Estimated by a model fitted to DFT

estimated r2SCAN+rVV10 predicts that molybdenum monocarbide (11-20) [P-6m2] on AlInN2(010) [Pmc2_1] [wurtzite (10-10)] (remark: this method failed a lab check: work of separation) has a work of separation of 2.21 J/m².
estimated r2SCAN+rVV10 predicts that lithium hexafluorozirconate (10-10) [P-31m] on Sr2Sn(001) [Pnma] has a work of separation of 0.34 J/m².